Machine-learning estimates, not calculations

HfO2, Mg interstitial in the 0 charge state, polar orthorhombic by ML-estimated r2SCAN -> long-range migration barrier 1.8 eV
GaAs in F-43m, C_As bound to a nearest-neighbour As vacancy, q = +2, zinc-blende by ML-r2SCAN -> hopping barrier for long-range diffusion 2.27 eV